ML-r2SCAN+rVV10 gives the Cu3Au(111)/W2C(111) (ζ-Fe2N type) interface (remark: this method failed a lab check) a Young's contact angle of 28 degrees. ML-r²SCAN gives Sr3YRuVO9 in P63mc an effective electron mass in the c direction of 12.2 m₀.